Machine-learning estimates, not calculations

PbClF(001) (P4/nmm) on top of TlBr(110) (Pm-3m) was studied in ML-predicted r²SCAN+rVV10, where its work of separation equals 0.28 J/m².

Within ML-predicted r²SCAN+rVV10, Si(111) (Fd-3m) on top of RbF(100) (Fm-3m) is found to have a work of separation of 0.6 J/m².

Within ML-predicted r²SCAN+rVV10, IrSi(011) (Pnma) on top of K3OI(100) (Pm-3m) (remark: this method failed a lab check: work of separation) is found to have a work of separation of 2.21 J/m².

ErMg(110) (Pm-3m) on top of MgH2(110) (P4_2/mnm) was studied in ML-predicted r²SCAN+rVV10 (remark: this method failed a lab check: work of separation), where its work of separation equals 1.45 J/m².